Estimates for ideal, clean interfaces

{"compound": "tetragonal TaO2(100)/cubic Co(111)", "method": "surrogate r2SCAN+rVV10", "work of separation [J/m²]": 1.92}